Surrogate-model predictions

1. rhenium(10-10) [P6_3/mmc]/zirconium trisulfide (001) [P2_1/m] interface: ML-r2SCAN+rVV10 (remark: this method failed a lab check: work of separation) work per unit area to separate the interface into two free surfaces 2.2 J m-2
2. cobalt monosilicide (100) [P2_13]/yttrium diboride (10-11) [P6/mmm] interface: ML-r2SCAN+rVV10 work per unit area to separate the interface into two free surfaces 2.9 J m-2
3. C2/c Pd5B2(100) on Pnma ZrGe(010): ML-r2SCAN+rVV10 work per unit area to separate the interface into two free surfaces 3.2 J m-2
4. Nb3S4(11-20) [P6_3/m]/hafnium diboride (11-20) [P6/mmm] interface: ML-r2SCAN+rVV10 work per unit area to separate the interface into two free surfaces 2 J m-2
5. aluminum nitride (0001)B [P6_3mc]/lithium peroxide (0001) [P6_3/mmc] interface: ML-r2SCAN+rVV10 work per unit area to separate the interface into two free surfaces 2.7 J m-2
6. Cu2SnTe3(010) [Imm2]/MgCu2(111) [Fd-3m] interface: ML-r2SCAN+rVV10 work per unit area to separate the interface into two free surfaces 1.4 J m-2
7. molybdenum(100) [Im-3m]/NbRu(110) [P4/mmm] interface: ML-r2SCAN+rVV10 work per unit area to separate the interface into two free surfaces 5.2 J m-2
8. Hf2Ge(112) [I4/mcm]/barium aluminate (0001) [P6_322] interface: ML-r2SCAN+rVV10 (remark: this method failed a lab check: work of separation) work per unit area to separate the interface into two free surfaces 2.2 J m-2